Properties predicted by machine learning for materials that may not exist (not first-principles results):

Calculations on a neutral vacancy on the oxygen sublattice (V_O) in Ca2GaNbO6 in I4/m, tetragonal (O-rich) with ML-r2SCAN yield a defect formation enthalpy ΔHf of 5.9 eV.

With ML-r2SCAN, we obtain for a neutral vacancy on the oxygen sublattice (V_O) in Bi2(SO4)3 in P21/c, monoclinic (O-rich) a defect formation enthalpy ΔHf of 2.4 eV.